Approximate values from a learned model for possibly hypothetical materials.

## Ca2La6Cu3TiO16 (Cmmm)
ML-r²SCAN results
bulk modulus: 137 GPa

## Ir₂In₂O₇ (P3₁21, #152)
ML-r²SCAN results
maximum atomic magnetic moment μ_max: 0.41 μB

## Ir₂RhGa (Ama2, #40)
ML-r²SCAN results
450 nm reflectance: 62.8 %

## Cs2NaSbF6 (Fm-3m)
ML-r²SCAN + SOC results
valence-band spin-splitting coefficient α: 0.0000 eV Å

## CsS (101) [Immm] grown on ZnSnP₂ (100) [I-42d]
ML-r²SCAN+rVV10 results
dipole potential step across the interface: -2.50 eV

## K₂CsTeF (Cmcm, #63)
ML-r²SCAN+rVV10 results
DOS effective mass m_d* of the conduction band: 0.33 mₑ

## ZnCu₂SiSe₂P₂ (C2, #5), interstitial lithium (Liᵢ), in the growth that favours it most
ML-r²SCAN with HSE06 band edges results
remark: further charges may be stable
formation energy in the -1 charge state with the Fermi level at the valence band maximum: 3.44 eV

## Ca2N on Si(001)
ML-r²SCAN with HSE06 band edges results
remark: this method failed a lab check
p-type SBH: 0.74 eV